ML-r²SCAN+rVV10 on a learned potential's paths predicts that Mg<sub>i</sub> diffusion in AlBeMgCuS<sub>4</sub> (space group P2<sub>1</sub>) (ion charge: 3, path: the easiest) has a migration barrier of 0.51 eV.
ML-r2SCAN meta-GGA gives MnNi3Ga2 (space group P4/m) an estimated band gap of 0.00 eV.
ML-r²SCAN+U predicts that Fe<sub>3</sub>MnCa<sub>4</sub>O<sub>12</sub> (space group Im-3m) has an energy of formation of -2.34 eV per atom.
ML-r2SCAN meta-GGA gives a NiHf(100) slab (space group Pm-3m) a surface energy of 2.19 J/m².
ML-r²SCAN with HSE06's shift predicts that amorphous Sb<sub>52</sub>Se<sub>48</sub> (remark: a learned potential made the glass; this method failed a lab check) has an estimated Tauc gap of 0.80 eV.
ML-r2SCAN meta-GGA predicts that Ti<sub>9</sub>O<sub>2</sub>N<sub>8</sub> (space group P-1) has a bulk modulus of 263 GPa.
ML-r2SCAN meta-GGA predicts that an AlNb<sub>6</sub>Ta(01-12) slab (space group R-3m) has a surface energy of 2.46 J/m².
ML-r²SCAN+rVV10 gives a film of orthorhombic TlF(001) on cubic CsH(100) (remark: this method failed a lab check) a work of separation of 0.35 J/m².
ML-HSE06 hybrid DFT gives Ba<sub>2</sub>LiI<sub>5</sub> (space group Immm) an estimated band gap of 3.78 eV.
ML-r2SCAN meta-GGA predicts that ordered CdIn<sub>0.5</sub>Ga<sub>0.5</sub>GeN<sub>3</sub> (space group I-42d) has a bulk modulus of 164 GPa.
ML-r2SCAN meta-GGA gives a HfNa<sub>2</sub>Cs<sub>2</sub>O<sub>4</sub>(11-1) slab (space group C2/m) an ionization potential of 3.24 eV.
ML-r2SCAN meta-GGA predicts that Zr2Pd on CdSe(000-1) has an interface energy of -0.53 J/m².
ML-r2SCAN meta-GGA gives La<sub>2</sub>SnSb<sub>3</sub>PdO<sub>3</sub> (space group R-3m) an energy of formation of -1.88 eV per atom.
ML-HSE06 hybrid DFT predicts that In<sub>2</sub>Cr<sub>5</sub>V (space group P-4m2) has an estimated band gap of 0.00 eV.
ML-HSE06 hybrid DFT gives the sulfur self-interstitial in ordered Cd<sub>0.5</sub>Zn<sub>0.5</sub>S (space group Cm) (remark: further charges may be stable) a transition level above valence band (+1/0) of 0.50 eV.
ML-r2SCAN meta-GGA predicts that Zn<sub>3</sub>Rb<sub>4</sub>Cl<sub>10</sub> (space group Cmce) (remark: without LO-TO splitting) has a top optical phonon of 343 cm⁻¹.